Surrogate-model predictions

YB6(111) [Pm-3m]/OsP2(001) [Pnnm] | estimated r²SCAN+rVV10 (remark: this method failed a lab check: work of separation) | work of separation per unit area: 2.53 J/m²
Bi2O2Se(101) [I4/mmm]/CuRhO2(01-12) [R-3m] | estimated r²SCAN+rVV10 | work of separation per unit area: 1 J/m²
PtTe2(0001) [P-3m1]/Pt2Ge(10-10) [P-62m] | estimated r²SCAN+rVV10 | work of separation per unit area: 1.32 J/m²
LaRu2(100) [Fd-3m]/HfB2(11-20) [P6/mmm] | estimated r²SCAN+rVV10 | work of separation per unit area: 4.29 J/m²
Pm-3m TiTc(110) on Pnma BeAl2O4(010) | estimated r²SCAN+rVV10 (remark: this method failed a lab check: work of separation) | work of separation per unit area: 1.86 J/m²
TiSi2(001) [Cmcm]/BaNb7O9(001) [P4/mmm] | estimated r²SCAN+rVV10 | work of separation per unit area: 1.28 J/m²
Mo3Ga(100) [Pm-3n]/Ti2InN(0001) [P63/mmc] | estimated r²SCAN+rVV10 | work of separation per unit area: 4.62 J/m²
AlTi4N3(0001) [P63/mmc]/Zn(0001) [P63/mmc] | estimated r²SCAN+rVV10 | work of separation per unit area: 3.34 J/m²
Co(110) [Fm-3m]/Cr2AlC(0001) [P63/mmc] | estimated r²SCAN+rVV10 | work of separation per unit area: 5.15 J/m²
C49-type TiSi2(111)/Os(0001) interface | estimated r²SCAN+rVV10 (remark: this method has passed no lab check, and failed one on pairs that react) | interface separation energy: 4.14 J/m²
Fm-3m Au(111) on Pnma ZrGe(001) | estimated r²SCAN+rVV10 | work of separation per unit area: 2.3 J/m²
FeRh(110) [Pm-3m]/PbF2(111) [Fm-3m] | estimated r²SCAN+rVV10 (remark: this method failed a lab check: work of separation) | work of separation per unit area: 1.08 J/m²
Pnma NaMgF3(010) on F-43m GaP(100) | estimated r²SCAN+rVV10 | work of separation per unit area: 0.81 J/m²
PdHg(101) [P4/mmm]/MoB(001) [I41/amd] | estimated r²SCAN+rVV10 | work of separation per unit area: 2.6 J/m²
CoAl(110) [Pm-3m]/TlBiTe2(0001) [R-3m] | estimated r²SCAN+rVV10 (remark: this method failed a lab check: work of separation) | work of separation per unit area: 0.79 J/m²
Fm-3m Pt(111) on Pnma NdBO3(101) | estimated r²SCAN+rVV10 (remark: this method failed a lab check: work of separation) | work of separation per unit area: 1.01 J/m²
CrB4(101) [Pnnm]/YZn(100) [Pm-3m] | estimated r²SCAN+rVV10 | work of separation per unit area: 3.08 J/m²
Fm-3m Pd(100) on Pnma Pt3Ge2(100) | estimated r²SCAN+rVV10 | work of separation per unit area: 3.44 J/m²
Bi(0001) [R-3m]/ZnS(110) [F-43m] | estimated r²SCAN+rVV10 (remark: this method failed a lab check: work of separation) | work of separation per unit area: 0.33 J/m²
P2/c Lu2WO6(101) on Pna21 MgSiN2(010) | estimated r²SCAN+rVV10 | work of separation per unit area: 2.07 J/m²
Cu(110) [Fm-3m]/PbF2(111) [Fm-3m] | estimated r²SCAN+rVV10 (remark: this method failed a lab check: work of separation) | work of separation per unit area: 0.86 J/m²
HoRh(111) [Pm-3m]/Cd(10-11) [P63/mmc] | estimated r²SCAN+rVV10 | work of separation per unit area: 2.58 J/m²
Im-3m Nb(110) on R-3m CdCN2(01-12) | estimated r²SCAN+rVV10 (remark: this method failed a lab check: work of separation) | work of separation per unit area: 2.82 J/m²
CoGe2(110) [Cmce]/PdCoO2(01-12) [R-3m] | estimated r²SCAN+rVV10 | work of separation per unit area: 2.43 J/m²